Machine-learning estimates for materials that may not exist (not first-principles results):

[an ML model of a learned potential] amorphous Si0.67Sc0.24Al0.09O1.2N0.42: density = 2.83 g/cm³
[ML-r2SCAN] amorphous K2O-TiO2 (47.3 mol% TiO2, balance K2O) (remark: a learned potential made the glass): static dielectric constant = 10.5
[ML-r2SCAN+rVV10] Rh2RuY4 (space group #12): predicted band gap = 0.00 eV
[ML-r2SCAN+rVV10] Cu(111) contact to PdS2 monolayer: unrelaxed work of separation = 1.29 J/m²
[ML-r2SCAN] Sc2Ti3Mn5Al2Si3 (space group R3m) (remark: without LO-TO splitting): highest zone-center phonon frequency = 404 cm-1
[ML-HSE06+SOC] Al0.875Ga0.125Sb/In0.1875Al0.25Ga0.5625As0.3125Sb0.6875 interface, strained to Zn0.375Cd0.625Se (001) (remark: this method failed a lab check): hole barrier from the first layer into the second = -0.07 eV
[ML-r2SCAN+rVV10] film of orthorhombic Co2Si(100) on orthorhombic Sc2Te3(001) (remark: this method failed a lab check): work of separation = 2.20 J/m²
[ML-r2SCAN] O7P2Se (space group #4): mean electron effective mass = 2.68 m_e
[ML-r2SCANh] AgO2Sc (space group #164): static dielectric constant = 12.7
[ML-r2SCAN] Ag3NaS14Sn3Ti3 (space group #2), absolute temperature 300 K: isotopically pure lattice thermal conductivity = 0.76 W/(m K)
[ML-r2SCAN with HSE06 band edges] Zn4O(SbO4)2 (space group P21/c), O vacancy, in the growth that favours it most (remark: further charges may be stable): formation energy with Fermi level in mid gap = -0.07 eV
[ML-r2SCAN+rVV10] F5NOSi (space group #1): bulk modulus = 19.3 GPa
[ML-r2SCAN] amorphous Ni0.7Si0.3 (remark: a learned potential made the glass): density = 7.55 g/cm³
[ML-r2SCAN] BGaSb3 (space group #221), Sb–Ga antisite pair, charge: 0: energy to exchange two nearby atoms = 0.38 eV
[ML-r2SCAN] Ga3Ni2Sr (space group #63): plasma frequency = 3.32 eV
[ML-HSE06 with spin-orbit coupling where it matters] B5CdO10Tl (space group #14), carriers: electrons: mean electron effective mass = 0.77 m_e